Neural-network predictions for known or invented materials (not simulated directly)

Calculations on IrZnAl4(310) (P4/mcc) with ML-DFT-r2SCAN yield a γ_surf of 1.3 J/m2.